compound  space group  system  functional  remark  result
ScLaO$_3$  R3m  -  ML-DFT-r2SCAN  -  predicted electronic band gap 4.47 eV
Sn$_6$Hf$_5$PtS$_{24}$  P$\bar{3}$1m  -  ML-DFT-r2SCAN  -  electronic contribution to the dielectric constant from r2SCAN 7.27
Ti$_2$KSbO$_6$  P$\bar{3}$  neutral vacancy on the oxygen sublattice, O-rich limit  ML-DFT-r2SCAN  -  E$_{form}$ 4.81 eV
Ti$_7$Ga$_8$PuO$_{28}$  P1  -  ML-DFT-r2SCAN  -  electronic contribution to the dielectric constant from r2SCAN 4.22
Na$_3$O$_4$(100) surface  P2$_1$/c  -  ML-DFT-r2SCAN  -  work function 3.63 eV
amorphous Ti77Ta12Al11 oxide  -  -  ML-r²SCAN+rVV10  a learned potential made the glass  ΔE$_{form}$ -3.26 eV per atom
Ni$_2$Re$_2$CaBa$_3$O$_{13}$  Cm  -  ML-r²SCAN+U  without LO-TO splitting  top zone-centre optical mode 845 cm-1
hexagonal MoS$_2$(0001)/SrCu$_2$Se$_2$(001) [Pnma] heterojunction  -  -  ML-r²SCAN+rVV10 with HSE06 band edges  -  ΔE$_v$ (MoS$_2$ relative to SrCu$_2$Se$_2$) -0.50 eV
La2AuFeO6  R-3  -  ML-r²SCAN+U  -  modulus of rigidity 50 GPa
ordered ZnTe$_{0.125}$Se$_{0.25}$S$_{0.625}$(211) surface  P$\bar{4}$  -  ML-DFT-r2SCAN  -  surface energy γ 0.52 J/m²
ordered MgSnAs$_{1.5}$P$_{0.5}$  P2$_1$/m  -  ML-DFT-r2SCAN  -  ε$_s$ 12.4
amorphous HfO$_2$ covered by largely disordered RuSc  -  -  ML-DFT-r2SCAN  a learned potential made the glass; this method failed a lab check  effective work function 3.62 eV
amorphous Zn50Sn31Al10In9 oxide  -  -  ML-r²SCAN+rVV10  a learned potential made the glass  tensile modulus 113 GPa
Pt$_2$CaB(11$\bar{2}$2) surface  P6$_2$22  -  ML-DFT-r2SCAN  -  surface energy γ 1.39 J/m²
film of Zn(0001) on Al-ended Ti$_2$AlN(0001)  -  -  ML-r²SCAN+rVV10  this method failed a lab check  interfacial cleavage energy 1.67 J/m²
ScCa$_2$NaF$_8$(112) surface  I4/mmm  -  ML-DFT-r2SCAN  -  IP 8.74 eV
H$_{21}$C$_{32}$N$_5$  Cmc2$_1$  -  ML-r²SCAN+rVV10  -  formation energy 0.03 eV per atom
La$_6$Si$_2$TeIrPt  P$\bar{6}$2m  -  ML-DFT-r2SCAN  -  formation energy -1.04 eV per atom
Cu2CdSiO3S  P42  -  ML-r²SCAN+rVV10  -  bulk modulus 95 GPa
melt-quenched amorphous Si$_{0.59}$Y$_{0.17}$Hf$_{0.13}$Ca$_{0.11}$O$_{1.36}$N$_{0.3}$  -  -  ML-r²SCAN+rVV10  a learned potential made the glass  ΔE$_{form}$ -2.90 eV per atom
Y$_2$SrTe$_2$Se$_2$  P2/m  -  ML-r²SCAN and r²SCAN+rVV10  -  ε$_s$ 13.3
melt-quenched amorphous ZnO-In$_2$O$_3$-Al$_2$O$_3$ (molar ratio 76.5:18.5:4.9)  -  -  ML-DFT-r2SCAN  a learned potential made the glass  DC dielectric constant 13.4
BiAs$_3$O$_9$  P2$_1$/m  indium at the bismuth position  ML-DFT-HSE06  further charges may be stable  E(0/+) - E$_{VBM}$ 0.79 eV
film of CuZn(110) on rutile-type SiO$_2$(110)  -  -  ML-r²SCAN+rVV10 with HSE06 band edges  -  Schottky barrier to the conduction band 3.31 eV